Estimated by a model fitted to DFT

α-Al2O3, Sb on Al's site next to Ti on Al's site
functional: ML-estimated HSE06
fixed-charge binding energy (q = -1): 0.54 eV